Estimated by a model fitted to DFT

Formula, Method, W_sep [J/m²]
Pm-3n W(110) on I41md TaP(001), ML-estimated r²SCAN+rVV10, 5.2